Machine-learning estimates, not calculations

| Formula | Method | Separation work [J m⁻²] |
|---|---|---|
| ZrN(100)/Ni$_{3}$Se$_{2}$(01$\bar{1}$2) | ML-predicted r2SCAN+rVV10 | 1.2 |
| ScNiBi(100)/InP(110) | ML-predicted r2SCAN+rVV10 | 1.4 |
| RbTbSe$_{2}$(0001)/RbLuSe$_{2}$(0001) | ML-predicted r2SCAN+rVV10 | 1.2 |
| Cu$_{3}$Au(111)/CuAu(001) | ML-predicted r2SCAN+rVV10 | 3.2 |